ML estimates

Formula & Symmetry & System & Theory & Remark & Result \\
\hline
monoclinic Ba1 Cu3 O5 Sb1 & P2/m & - & ML-DFT (r2SCAN) & - & E$_{f}$ -1.39 eV per atom \\
tetragonal Be1 Mg1 Se2 & I$\bar{4}$2d & Br$_{\mathrm{Se}}$ center, optimal growth conditions for forming the defect & ML-r2SCAN with HSE06 band edges & further charges may be stable & energy of defect formation with the Fermi level at the gap centre 0.40 eV \\
cubic Ta7 W1 & Im$\bar{3}$m & - & ML-r2SCAN+rVV10 & - & incompressibility 219 GPa \\
orthorhombic Al5 Bi1 P4 & Pna2$_{1}$ & phosphorus vacancy hopping, ion charge: -3, path: the easiest & ML-r2SCAN+rVV10 on a learned potential's paths & - & activation energy for migration 1.75 eV \\